compound & space group & system & method & remark & result \\
\hline
pyrite-type SiN₂ & - & C replacing N (CN) & an ML model of the study of a defect (r²SCAN, against HSE06's band edges) & further charges may be stable & E_f(defect) at EF = (EV + EC)/2 for the most favorable chemical potentials 0.57 eV \\
K2Ba6Sc3Co5O19 & P21/c & - & ML-r2SCAN & - & ΔHf -2.51 eV per atom \\
MgGa₂Ge₅As₄ & #9 & C replacing As (CAs) & ML-HSE06 & further charges may be stable & acceptor level (1-/0) above Ev 0.03 eV \\
MgCd₂O₃ (magnesium cadmium oxide) & #176 & - & ML-r²SCAN+U & - & shear modulus 21.5 GPa \\
bilayer HfTeS & - & - & ML-r²SCAN+rVV10 & this method failed a lab check & energy per unit area required to separate the layers 0.278 J/m² \\
interface of β-Al₀.₇₅Ga₁.₂₅O₃ with β-Al₁.₅Ga₀.₅O₃, (010) orientation, at the in-plane lattice constant of β-Al₀.₂₅Ga₁.₇₅O₃ & - & - & an ML model of a dielectric-dependent hybrid + SOC & this method failed a lab check & conduction band offset Ec(β-Al₁.₅Ga₀.₅O₃) − Ec(β-Al₀.₇₅Ga₁.₂₅O₃) 0.71 eV \\
K₂RbNa₄Ag₂P₃ & #11 & - & ML-r2SCAN & - & effective mass of electrons 0.31 m_e \\
Sr in Cu at 450 K & - & - & ML-r2SCAN & - & GB segregation free energy -1.99 eV \\
La₄IrNCa₂ & #10 & - & ML-r²SCAN+rVV10 & - & ΔHf -0.59 eV per atom \\
amorphous As13Ge12Te75 & - & - & ML-r²SCAN+D3 & a learned potential made the glass & ΔE_form 0.10 eV per atom \\
MgSiAsP & #9 & temperature: 300 & ML-r²SCAN+rVV10 & - & mean κ_lat at room temperature with no phonon–isotope scattering (r2SCAN phonon BTE) 18.1 W/(m K) \\
CsMg₄Br₉ (cesium magnesium bromide) & #88 & - & ML-r²SCAN+U+rVV10 and HSE06 & - & electronic contribution to the dielectric constant 3.05 \\
SrGeP₂ & #122 & - & ML-HSE06+D3 & - & predicted band gap Eg 1.37 eV \\
intermetallic Au₃Mg₇Sn₄(112) surface & #12 & - & ML-r²SCAN+rVV10 & - & E_vac − EF 4.06 eV \\
ZrNi2P2 & I4/mmm & - & ML-r2SCAN & - & resistivity ρ at 300 K 28.1 μΩ cm \\
bilayer Pb₅S₂Cl₆ & - & - & ML-r²SCAN+rVV10 & this method failed a lab check & energy per unit area required to separate the layers 0.316 J/m² \\
Fm-3m VN(100) on I-42m Cu2ZnGeTe4(001), fit 2 & - & - & ML-r²SCAN+rVV10 with HSE06 band edges & this method failed a lab check & ΦBn -0.03 eV \\
In₂NbO₅ (indium niobium oxide) & #13 & (121)-oriented surface & ML-r2SCAN & - & surface energy γ 0.67 J/m² \\
Rh & #225 & Ag in dilute solid solution & ML-r2SCAN & - & heat of solution ΔH_sol from the pure element 1.13 eV \\
Ca₆Lu₂ScBr₁₄Cl₇ & #11 & - & ML-HSE06 & - & predicted band gap Eg 4.64 eV \\
GdPtF7 & P21/c & (001) surface & ML-r2SCAN & - & surface energy γ 0.54 J/m² \\
K₂Ga₂As₂O₇ & #164 & - & ML-r2SCAN & - & predicted band gap Eg 4.53 eV \\
amorphous Y42La38Zr20 oxide & - & - & ML-r²SCAN with HSE06's shift & a learned potential made the glass; this method failed a lab check & predicted Tauc gap 5.19 eV \\
CaCuZr4O10 & P4/ncc & neutral Zr vacancy, Zr-rich & ML-r2SCAN & - & formation enthalpy 13.70 eV \\